Estimated by a model fitted to DFT

We ran ML-estimated HSE06 on a complex of hydrogen on the germanium site and a Li_i interstitial in zinc-blende SiGe (an ordered alloy) (remark: shallow levels aren't counted) and found that its transition level above valence band (-1/-2) is 1.08 eV.

We ran ML-predicted r2SCAN on tellurium hopping via vacancies in Si2N2O [Cmc21] (orthorhombic, on N's site, paired with a vacancy of N, charge +2) and found that its migration barrier is 4.32 eV.

We ran ML-predicted HSE06 on a vacancy on the Se site beside Zr substituting for Zn in cubic ZnSe and found that its binding energy for Zr_Zn(+2) + v_Se(0) → Zr_Zn–v_Se(+2) is 0.62 eV.

We ran ML-predicted r2SCAN on boron hopping via vacancies in YOF [R-3m] (rhombohedral, on Y's site, paired with a vacancy of Y, charge -3) and found that its migration enthalpy is 2.54 eV.

We ran ML-estimated HSE06 on the nearest-neighbour configuration of substitutional B on the Hf site and one Fe atom in place of a host Hf atom in monoclinic HfO2 [P21/c] and found that its complex binding energy, B_Hf(0) + Fe_Hf(0) → B_Hf–Fe_Hf(0) is 0.7 eV.

We ran surrogate HSE06 on the Co interstitial adjacent to Si occupying one Zr site in monoclinic ZrO2 and found that its binding energy for all-neutral constituents is 1.03 eV.

We ran surrogate r2SCAN on C(Si) diffusing via V(Si) carrying total charge 0 in Si [Fd-3m] (diamond-cubic) and found that its migration barrier is 2.67 eV.

We ran ML-estimated HSE06 on the Hf_Si-V_Si complex in beta-Si3N4 (remark: shallow levels aren't counted) and found that its +1/0 level, VBM-referenced is 0.12 eV.

When mobile interstitial N carrying total charge -1 in Ga2O3 [C2/m] (β-phase) is calculated with surrogate r2SCAN, the energy barrier for diffusion (excluding formation) is 1.4 eV.

We ran surrogate r2SCAN on Br hopping via vacancies in La2O3 [P-3m1] (hexagonal, on O's site, paired with a vacancy of O, charge +3) and found that its activation energy for migration is 1.08 eV.

When the O_Al-Li_i pair in θ-Al2O3 is calculated with ML-predicted HSE06 (remark: shallow levels aren't counted), the thermodynamic charge transition level (+3/+2) from the valence band is 0.07 eV.

We ran estimated HSE06 on one H atom in an interstitial position and Mn on the C sublattice side by side in 4H-SiC (remark: shallow levels aren't counted) and found that its -1/-2 ionization level above the VBM is 2.8 eV.

When the Hf_Zn-O_i complex in crystalline InGaZnO4, with Ga and Zn ordered in rows is calculated with surrogate HSE06, the binding energy, neutral complex from neutral partners is 2.69 eV.

We ran ML-estimated r2SCAN on interstitially diffusing W carrying total charge +2 in zinc-blende ZnS and found that its migration barrier is 1.17 eV.

When Cd_Sc bound to a nearest-neighbour Sc vacancy [-3] in Sc2O3 [Ia-3] (bixbyite) is calculated with surrogate r2SCAN, the migration barrier is 2.49 eV.

When the C_Ti-Ga_Sr pair in tetragonal SrTiO3 [I4/mcm] is calculated with surrogate HSE06 (remark: shallow levels aren't counted), the position of the +3/+2 level above the VBM is 0.42 eV.